Output of a DFT surrogate for possibly hypothetical materials (not simulated directly)

compound	symmetry	method	result
orthorhombic Pt₄Cr₃Mn₅	Amm2	ML-DFT (r2SCAN)	maximum local spin magnetic moment μ_spin within a sphere 3.85 μB
trigonal MgCu₂SiPt₂Au₈	P3̄m1	ML-DFT (r2SCAN)	worst-axis resistivity scaling figure of merit ρ0 × λ 17.2 ×10⁻¹⁶ Ω m²
ZrPt7	I4/mmm	ML-DFT (r2SCAN)	spectral reflectance R(λ) at 633 nm 65.4 %
monoclinic Ag₂ZnSiO₄	Pc	ML-DFT (r2SCAN)	average longitudinal optical (LO) phonon energy 43.0 meV